Estimated by a model fitted to DFT

monoclinic HfO2, P–Ca complex (P_Hf–Ca_Hf) / ML-estimated HSE06 hybrid DFT / binding energy (positive if they attract) (Ca_Hf(-2) + P_Hf(-3) → Ca_Hf–P_Hf(-5)) -0.79 eV
wurtzite GaN (P63mc), Sc on Ga's site next to interstitial Cu / ML-predicted HSE06 hybrid DFT / binding energy (positive if they attract) (between neutral defects) 0.32 eV
wurtzite AlN (P63mc, #186), Ge–As complex (Ge_Al–As_Al) / surrogate HSE06 hybrid DFT / binding energy (positive if they attract) (As_Al(0) + Ge_Al(-1) → As_Al–Ge_Al(-1)) 0.93 eV
cubic diamond (C), Si–B complex (Si_C–B_C) / surrogate HSE06 hybrid DFT / binding energy (positive if they attract) (between neutral defects) 0.29 eV
HfSiO4 (I41/amd, #141), Mo–Be complex (Mo_Si–Be_Si) / estimated HSE06 hybrid DFT / binding energy (positive if they attract) (Be_Si(-2) + Mo_Si(0) → Be_Si–Mo_Si(-2)) 0.18 eV
2H-WSe2, O–Ta complex (O_i–Ta_W) / estimated HSE06 hybrid DFT / binding energy (positive if they attract) (Fermi level at mid-gap) 0.22 eV
baddeleyite (ZrO2), F–In complex (F_i–In_Zr) / estimated HSE06 hybrid DFT / binding energy (positive if they attract) (between neutral defects) 1.46 eV
zinc-blende GaAs (F-43m), vacancy of Ga next to interstitial Cr / ML-predicted HSE06 hybrid DFT / binding energy (positive if they attract) (v_Ga(-1) + Cr_i(+1) → v_Ga–Cr_i(0)) 1.93 eV
diamond-cubic Ge (Fd-3m, #227), Sb–C complex (Sb_Ge–C_Ge) / ML-HSE06 hybrid DFT / binding energy (positive if they attract) (C_Ge(0) + Sb_Ge(+1) + e⁻ → C_Ge–Sb_Ge(0)) 0.06 eV
θ-Al2O3 (C2/m), Lu on Al's site next to Ti on Al's site / surrogate HSE06 hybrid DFT / binding energy (positive if they attract) (Lu_Al(0) + Ti_Al(-1) → Lu_Al–Ti_Al(-1)) 0.32 eV
3C-SiC (F-43m, #216), Ga–Au complex (Ga_Si–Au_C) / estimated HSE06 hybrid DFT / binding energy (positive if they attract) (Au_C(+1) + Ga_Si(0) → Au_C–Ga_Si(+1)) 1.62 eV
InGaZnO4 (P2/m, #10), Mg–Li complex (Mg_In–Li_Zn), an ordered alloy / surrogate HSE06 hybrid DFT / binding energy (positive if they attract) (Fermi level at mid-gap) -0.37 eV
sinoite (Si2N2O), Be–Cl complex (Be_i–Cl_N) / ML-predicted HSE06 hybrid DFT / binding energy (positive if they attract) (Cl_N(0) + Be_i(0) → Cl_N–Be_i(0)) 1.35 eV
zinc-blende InP (F-43m, #216), N–F complex (N_P–F_P) / ML-estimated HSE06 hybrid DFT / binding energy (positive if they attract) (Fermi level at mid-gap) 0.23 eV
diamond cubic Si, As–Ag complex (As_Si–Ag_Si) / ML-predicted HSE06 hybrid DFT / binding energy (positive if they attract) (between neutral defects) 1.42 eV
bixbyite In2O3 (Ia-3, #206), Cr–Ca complex (Cr_i–Ca_In) / ML-estimated HSE06 hybrid DFT / binding energy (positive if they attract) (Ca_In(-1) + Cr_i(+1) → Ca_In–Cr_i(0)) 0.82 eV